Surrogate-model predictions for real and hypothetical materials.

LaAuAl (Imm2), (001) surface by ML-RPBE → H adsorption energy (RPBE) -0.38 eV
LaAu4Cu (Cmmm), (110) surface by an ML model of the study of adsorption in HSE06 (starting from r²SCAN's structures) → OH adsorption energy (HSE06) -0.91 eV
SrCa2Ge4 (Immm), (130) surface by ML-RPBE → O adsorption energy (RPBE) -1.08 eV
ruthenium copper silicide RuCuSi (I4mm), (100) surface by ML-r2SCAN → r²SCAN ΔE$_{ads}$(H) -0.54 eV